# Properties predicted by machine learning for real and hypothetical materials (not first-principles results)

Formula & Space group & Theory & Average electron effective mass [m0] \\
\hline
NaNb16Ag7O44 & P422 & ML-r2SCAN & 0.98 \\
AgVS$_2$ & P6$_3$/mmc & ML-r2SCAN & 0.69 \\